According to an ML model of a learned potential, Si0.43Al0.33Ta0.17Ti0.07O1.92 glass has a density (d) of 3.31 g/cm3.
According to an ML model of a learned potential, amorphous Al62Ta38 oxide has a density (d) of 5.08 g/cm3.
According to an ML model of a learned potential, amorphous Si8As11S63Se18 has a density (d) of 2.53 g/cm3.
According to an ML model of a learned potential, Si0.53Sr0.36Ti0.11O1.64 glass has a density (d) of 3.30 g/cm3.
According to an ML model of a learned potential, Al0.57Ta0.25Si0.18O1.84 glass has a density (d) of 4.16 g/cm3.
According to an ML model of a learned potential, Ge0.34Sb0.25Se0.41 glass has a density (d) of 5.06 g/cm3.
According to an ML model of a learned potential, AlSiLaOxNy glass (Al:Si:La = 42:39:19, O:N = 65:35) has a density (d) of 3.74 g/cm3.
At the ML model of a learned potential level, Si0.07Sb0.11Te0.6Se0.22 glass shows a density (d) of 5.25 g/cm3.
At the ML model of a learned potential level, Ta0.44Al0.29Y0.27O1.94 glass shows a density (d) of 5.97 g/cm3.
At the ML model of a learned potential level, SiMgOxNy glass (Si:Mg = 81:19, O:N = 76:24) shows a density (d) of 2.57 g/cm3.
According to an ML model of a learned potential, amorphous Pt59Si31Y10 oxide has a density (d) of 4.27 g/cm3.
At the ML model of a learned potential level, amorphous As23Ge7Se70 shows a density (d) of 4.13 g/cm3.
According to an ML model of a learned potential, Y0.36Si0.33Al0.31O1.665 glass has a density (d) of 3.60 g/cm3.
At the ML model of a learned potential level, amorphous Sb26Te46Se28 shows a density (d) of 5.66 g/cm3.
According to an ML model of a learned potential, Sb0.07Se0.09S0.84 glass has a density (d) of 2.51 g/cm3.
At the ML model of a learned potential level, amorphous As24Sb10Ge15S51 shows a density (d) of 3.41 g/cm3.
At the ML model of a learned potential level, Si0.09Sb0.18Te0.68S0.05 glass shows a density (d) of 5.40 g/cm3.
At the ML model of a learned potential level, Si0.1Sb0.32S0.58 glass shows a density (d) of 3.45 g/cm3.
According to an ML model of a learned potential, Si0.61Sr0.39O1.61 glass has a density (d) of 3.24 g/cm3.
At the ML model of a learned potential level, Ge0.86La0.07Al0.07O1.93 glass shows a density (d) of 3.45 g/cm3.
According to an ML model of a learned potential, Si0.45Y0.43Al0.12O1.725 glass has a density (d) of 3.70 g/cm3.
At the ML model of a learned potential level, Ge0.17Si0.21Te0.39Se0.23 glass shows a density (d) of 4.21 g/cm3.
At the ML model of a learned potential level, amorphous Al74Si26 oxynitride with 37% N shows a density (d) of 2.92 g/cm3.
At the ML model of a learned potential level, Si0.15As0.19Te0.54S0.12 glass shows a density (d) of 4.50 g/cm3.